Machine-learning estimates, not calculations

Interstitial potassium beside a F_N substitution in bulk hexagonal BN was studied in estimated HSE06, where its complex binding energy, F_N(0) + K_i(+1) → F_N–K_i(+1) equals 0.94 eV.
Within ML-HSE06, molybdenum at an aluminum site next to molybdenum in place of one aluminum atom in alpha-Al2O3 is found to have a binding energy in the neutral charge state of 0.83 eV.
Within estimated r2SCAN, Ag atom at an interstitial site [+2] in InGaAs2 (P-4m2) (ordered zinc-blende) is found to have an activation energy for migration of 0.49 eV.
A B_Ge substitution beside arsenic substituting for germanium in rutile GeO2 was studied in surrogate HSE06, where its binding energy of the pair in charge state 0 equals 0.53 eV.
The P_In substitutional defect next to the Y_In substitutional defect in crystalline InGaZnO4, with Ga and Zn ordered in rows was studied in ML-predicted HSE06, where its binding energy of the 0 complex equals 0.32 eV.
Within ML-estimated HSE06, Ga on Zr's site next to Sn on Zr's site in monoclinic ZrO2 (P21/c) (remark: shallow levels aren't counted) is found to have a ε(-1/-3) referenced to the valence band edge of 4.26 eV.
Within surrogate HSE06, a complex of Ca on the Ga site and a Ni interstitial in wurtzite GaN (P63mc) is found to have a neutral binding energy of 2.29 eV.
S on Te's site next to interstitial N in ZnTe (F-43m) was studied in ML-predicted HSE06, where its neutral-state association energy equals 0.44 eV.